ML-r2SCAN, quasi-harmonic to first order gives WZrTi2 (space group R32) a mean linear thermal expansion at 300 K by r2SCAN of 6.8 10⁻⁶/K. ML-r2SCAN meta-GGA predicts that Zr2N (space group I4_1/amd) has a mean linear thermal expansion at 300 K of 5.3 ppm/K. ML-r2SCAN meta-GGA gives MnIn6 (space group Cmcm) a mean linear thermal expansion at 300 K of 22.6 ppm/K. ML-r2SCAN, quasi-harmonic to first order predicts that AuIrSe2 (space group R-3m) has a mean linear thermal expansion at 300 K by r2SCAN of 5.4 10⁻⁶/K.